Estimated by a model fitted to DFT

Compound  Functional  Remark  Separation work [J/m²]
Cr₃C₂(001) [Pnma]/ScPO₄(110) [I4₁/amd] junction  ML-estimated r2SCAN+rVV10  this method failed a lab check: work of separation  1.15